Estimates from a network trained on simulations (not calculations).

ML-r2SCAN run on Hf2Th3Ge4 [C2/m, monoclinic], neutral vacant thorium site (Va_Th), thorium-rich environment finished: formation energy = 3.12 eV
ML-r2SCAN run on FeSbO5 [Pnna, orthorhombic], neutral vacant oxygen site (Va_O), oxygen-rich environment finished: formation energy = 0.77 eV
ML-r2SCAN run on IrCa2K2O6 [C2/m, monoclinic], neutral vacant oxygen site (Va_O), oxygen-rich environment finished: formation energy = 2.97 eV
ML-r2SCAN run on TaMgLiO4 [P4122, tetragonal], neutral vacant oxygen site (Va_O), oxygen-rich environment finished: formation energy = 6.66 eV
ML-r2SCAN run on Ni2SrP2 [I4/mmm, tetragonal], neutral vacant nickel site (Va_Ni), nickel-rich environment finished: formation energy = 1.06 eV
ML-r2SCAN run on ZrMgCu2O4 [Pbcm, orthorhombic], neutral vacant oxygen site (Va_O), oxygen-rich environment finished: formation energy = 5.12 eV
ML-r2SCAN run on AlSnTaO6 [P21], neutral O vacancy, O-rich finished: formation energy = 4.63 eV
ML-r2SCAN run on Y6Ga2N [P-3m1], neutral N vacancy, N-rich finished: formation energy = 4.05 eV
ML-r2SCAN run on Zr5GeB2 [I4/mcm, tetragonal], neutral vacant boron site (Va_B), boron-rich environment finished: formation energy = 2.50 eV
ML-r2SCAN+rVV10 run on Rb4Mg10Ta2Cu2Bi2Te15 [P-1], neutral Cu vacancy, Cu-rich finished: formation energy = 0.14 eV
ML-r2SCAN run on CoTi4C2N [R-3m, rhombohedral], neutral vacant nitrogen site (Va_N), nitrogen-rich environment finished: formation energy = 3.63 eV
ML-r2SCAN+rVV10 run on Hg4Te2SeS [I-4], neutral Hg vacancy, Hg-rich finished: formation energy = 1.35 eV
ML-r2SCAN run on Sc4AsS3 [Cmmm, orthorhombic], neutral vacant sulfur site (Va_S), sulfur-rich environment finished: formation energy = 4.46 eV
ML-r2SCAN+rVV10 run on ordered Cd0.75Hg0.25Se [I-42m, tetragonal], neutral vacant selenium site (Va_Se), selenium-rich environment finished: formation energy = 2.11 eV
ML-r2SCAN run on Mn3NaO6 [Cm, monoclinic], neutral vacant oxygen site (Va_O), oxygen-rich environment finished: formation energy = 2.44 eV
ML-r2SCAN run on WTaCsO6 [Ima2, orthorhombic], neutral vacant oxygen site (Va_O), oxygen-rich environment finished: formation energy = 5.25 eV